Estimates, from a fitted model

For each compound: ML-estimated thermal conductivity κ [W/(m K)]; ML-estimated bulk modulus B [GPa]
BaFCl0.16Br0.84 1.34, 43.4
CsAg5S3 0.228, 39.2
Ca2.88Fe0.09La0.018Mn0.012Al2Si3O12 6.7, 168
La2Fe2PdS8 (lanthanum iron palladium sulfide) 2.02, 56
Na2HfMoO6 2.39, 113
TiPbS3 0.83, 37.7
SmRbF4 (samarium rubidium fluoride) 2.14, 49.1
KLi2Sb (potassium lithium antimonide) 2.96, 21.3
KZn5GeP5 2.40, 59
MgSiSb2 (I-42d) 10.0, 51
Mn2SiO5 4.16, 132
Ba2Cu3O5 (barium copper oxide) 3.34, 86
Cd0.91Zn0.09Se (cadmium zinc selenide) 3.86, 54
Si0.91Sn0.09 22.8, 88
Al0.05In0.95Te (aluminum indium telluride) 0.78, 28.3
HgCd3Se4 (mercury cadmium selenide) 1.62, 51
HFeSO 5.1, 42.2
Mn10SmW2 3.92, 134
intermetallic Ti0.86Zr0.14W 25.3, 192
Ag8GeO6 0.96, 83
Hf0.15Ti0.85Ge (hafnium titanium germanide) 4.59, 137
Ho1.91Zn0.09O3 (holmium zinc oxide) 5.5, 151
CsNd2Br7 0.423, 18.3
Ca2.91Al2Si3Fe0.09H0.28O12 5.9, 164
CsGePO5 (Pna21) 2.03, 61
SiAg8Se6 0.247, 48.0
Ho4Ge3O12 3.93, 131
SMgBi (F-43m) 2.40, 41.7
LaGaTe3 (P-3) 0.82, 41.6
NaSb0.99Er0.01F4 1.00, 24.2
Cd0.4Sr0.6F2 (cadmium strontium fluoride) 2.19, 77
Li3Al7O12 (lithium aluminum oxide) 8.6, 153